ML-r2SCAN+rVV10 with HSE06 band edges predicts that Sn(100)/YF3(111) has an electron barrier of 4.22 eV.
ML-r2SCAN+rVV10 with HSE06 band edges gives La(001)/PbWO4(101) an electron barrier of 0.92 eV.
ML-r2SCAN+rVV10 with HSE06 band edges gives Ir(001) on LiCl(001) (rock salt structure) an electron barrier of 4.24 eV.
ML-r2SCAN+rVV10 with HSE06 band edges gives CuZn(110) on HfSiO4(100) (zircon structure) an electron barrier of 2.55 eV.
ML-r2SCAN+rVV10 with HSE06 band edges gives Au(111) on LaAlO3(11−20) (rhombohedral perovskite structure) an electron barrier of 2.12 eV.
ML-r2SCAN+rVV10 with HSE06 band edges gives Nb(110)/ScPO4(100) an electron barrier of 1.81 eV.
ML-r2SCAN+rVV10 with HSE06 band edges predicts that TiN(001)/Zr-terminated CaZrO3(010) has an electron barrier of 1.41 eV.
ML-r2SCAN+rVV10 with HSE06 band edges gives Rh(111)/CaMoO4(001) an electron barrier of 0.95 eV.
ML-r2SCAN+rVV10 with HSE06 band edges gives Zn(0001) on LiTaO3(10−10) (lithium niobate structure) an electron barrier of 0.93 eV.
ML-r2SCAN+rVV10 with HSE06 band edges predicts that Al3Sc(111)/brookite-structured TiO2(110) has an electron barrier of 0.25 eV.
ML-r2SCAN+rVV10 with HSE06 band edges predicts that CoAl(110)/GaN(10−10) has an electron barrier of 1.34 eV.
ML-r2SCAN+rVV10 with HSE06 band edges gives Co(0001)/CdF2(111) an electron barrier of 0.55 eV.
ML-r2SCAN+rVV10 with HSE06 band edges gives Sn(100)/ZnWO4(010) an electron barrier of 0.56 eV.
ML-r2SCAN+rVV10 with HSE06 band edges predicts that Sb(0001) on ZnGa2O4(001) (spinel structure) has an electron barrier of 1.25 eV.
ML-r2SCAN+rVV10 with HSE06 band edges gives Al3Sc(111)/SrMoO4(001) an electron barrier of 0.62 eV.
ML-r2SCAN+rVV10 with HSE06 band edges gives Mo(110) on SiC(110) (zinc blende structure) an electron barrier of 0.55 eV.
ML-r2SCAN+rVV10 with HSE06 band edges gives Ni(001) on Li3PO4(110) (lithiophosphate structure) an electron barrier of 4.45 eV.
ML-r2SCAN+rVV10 with HSE06 band edges gives Co(0001)/KCl(001) an electron barrier of 2.78 eV.
ML-r2SCAN+rVV10 with HSE06 band edges gives Sb(0001) on ZrSiO4(101) (zircon structure) an electron barrier of 3.82 eV.
ML-r2SCAN+rVV10 with HSE06 band edges predicts that RuAl(110) on Ti-ended PbTiO3(100) (tetragonal perovskite structure) has an electron barrier of 0.73 eV.
ML-r2SCAN+rVV10 with HSE06 band edges predicts that AgMg(110)/Sr-terminated SrHfO3(010) has an electron barrier of 2.19 eV.
ML-r2SCAN+rVV10 with HSE06 band edges predicts that Al(111) on SrO-ended SrTiO3(001) (cubic perovskite structure) has an electron barrier of 0.09 eV.
ML-r2SCAN+rVV10 with HSE06 band edges predicts that Au(111)/Mg-terminated KMgF3(001) has an electron barrier of 5.48 eV.
ML-r2SCAN+rVV10 with HSE06 band edges predicts that Ir(111) on SiC(110) (zinc blende structure) has an electron barrier of 0.90 eV.